Estimates from a network trained on simulations (not first-principles results):

PbZnNb18Mg9O35 (P-1) by ML-r²SCAN => effective mass of electrons 5.0 m_e
AlCoCl6 (C2) by ML-r2SCAN+U+rVV10 => effective mass of electrons 6.6 m_e
Mo2InScO8 (P-3m1) by ML-r2SCAN+U => effective mass of electrons 1.58 m_e
Cd9O2S7 (P-4m2) by ML-r²SCAN => effective mass of electrons 0.160 m_e
IrLuGd2O6 (P2/c) by ML-r2SCAN+U => effective mass of electrons 4.1 m_e
Al3MgNOF12 (R3m) by ML-r2SCAN+rVV10 => effective mass of electrons 17.4 m_e
Si3O3N2 (Cmc21) by ML-r²SCAN => effective mass of electrons 0.50 m_e
HgCdSbAt4Br3 (P-1) by ML-r2SCAN+rVV10 => effective mass of electrons 0.45 m_e
CoH12C16S5N4 (C2/c) by ML-r2SCAN+rVV10 => effective mass of electrons 15.9 m_e
ThPb2Rb3S6 (P4bm) by ML-r2SCAN+rVV10 => effective mass of electrons 0.55 m_e
SrVTeO6 (C2/c) by ML-r²SCAN => effective mass of electrons 9.6 m_e
B10H14N3NaO5S (P-1) by ML-r2SCAN+rVV10 => effective mass of electrons 4.7 m_e
ordered CsTlSe0.5S1.5 (C2) by ML-r²SCAN => effective mass of electrons 0.43 m_e
MoBe3ZnN4 (R3m) by ML-r²SCAN => effective mass of electrons 0.80 m_e
Al3Rb3Sb2P4S21 (R-3c) by ML-r2SCAN+rVV10 => effective mass of electrons 2.36 m_e
AuBr2N3Cl18 (P21) by ML-r2SCAN+rVV10 => effective mass of electrons 5.3 m_e